Surrogate-model predictions

| crystal | method | interfacial work of separation [J m⁻²] |
|---|---|---|
| Pt3Si (11-1) covered by YSe (100) | ML-predicted r2SCAN+rVV10 | 2.63 |
| CoPt (100) covered by SrNbO3 (100) | ML-predicted r2SCAN+rVV10 | 2.92 |